orthorhombic PdReP (#62) by ML-r2SCAN → atomization energy per atom 5.28 eV per atom
Ta2V3Re (R-3m) by ML-r2SCAN → negative ratio of transverse to axial strain 0.322